Y6RuBi2 (No. 189) was studied in ML-r2SCAN+rVV10, where its ħω_p equals 1.80 eV.
Within ML-r2SCAN+rVV10, ZnSbVO6 (No. 85) is found to have an E_form of -1.92 eV atom⁻¹.
A (100)-oriented surface of HfSc5As5 (No. 140) was studied in an ML model of the study of adsorption in HSE06+D4 (starting from r2SCAN+rVV10's structures), where its ΔE_ads of O (HSE06-D4) equals -2.51 eV.
A (001)-oriented surface of LiBa3TeF5 (No. 129) was studied in ML-r²SCAN, where its E_vac − E_VBM equals 4.83 eV.
LaGa0.5Sc0.5O3/Ba0.5Ca0.5Sn0.75Ti0.25O3 on PrScO3(001) was studied in an ML model of a dielectric-dependent hybrid+SOC (remark: this method failed a lab check), where its conduction band step from LaGa0.5Sc0.5O3 to Ba0.5Ca0.5Sn0.75Ti0.25O3 equals -2.04 eV.
Nb2AlZn7Fe2Ge2 (No. 139) was studied in ML-r²SCAN, where its E_form equals -0.10 eV atom⁻¹.
RhSn on GaP(001) was studied in ML-r2SCAN with HSE06 band edges (remark: this method failed a lab check), where its n-type barrier height equals 1.32 eV.
Within ML-HSE06+SOC, Hg0.25Zn0.75Se0.625Te0.375/In0.625Ga0.375As on InP(110) (remark: this method failed a lab check) is found to have a valence band step from In0.625Ga0.375As to Hg0.25Zn0.75Se0.625Te0.375 of -0.27 eV.
the silica(001) (P4_12_12)/calcium metaantimonate (10-11) (P-31m) interface was studied in ML-r2SCAN+rVV10 with HSE06 band edges, where its valence band step from CaSb2O6 to SiO2 equals -0.02 eV.
a-(Al2O3)0.399(BaO)0.28(TiO2)0.182(SiO2)0.14 was studied in ML-r2SCAN with HSE06's shift (remark: a learned potential made the glass; this method failed a lab check), where its estimated optical gap E_opt from Tauc extrapolation equals 4.76 eV.
Zn(0001) on LiCl(110) (rock salt structure) was studied in ML-r2SCAN+rVV10 with HSE06 band edges, where its n-type barrier height equals 3.93 eV.
CrMnSi4 (No. 180) was studied in ML-r²SCAN, where its ħω_p equals 1.36 eV.
A (100)-oriented surface of CaAgZn3 (No. 107) was studied in ML-r²SCAN, where its r²SCAN adsorption energy of F equals -2.10 eV.
a-Ge37As33Se30 (at.%) was studied in ML-r2SCAN with HSE06's shift (remark: a learned potential made the glass; this method failed a lab check), where its estimated optical gap E_opt from Tauc extrapolation equals 0.73 eV.
Within an ML model of a dielectric-dependent hybrid+SOC, β-Al1.25In0.25Ga0.5O3/β-Al0.5Ga1.5O3 on β-Al0.75Ga1.25O3(001) (remark: this method failed a lab check) is found to have a conduction band step from β-Al1.25In0.25Ga0.5O3 to β-Al0.5Ga1.5O3 of -0.24 eV.
Within ML-HSE06+SOC, the Hg0.625Zn0.375S–Al0.4375Ga0.5625As heterointerface, pseudomorphic on GaAs(001) (remark: this method failed a lab check) is found to have a conduction band step from Hg0.625Zn0.375S to Al0.4375Ga0.5625As of 1.34 eV.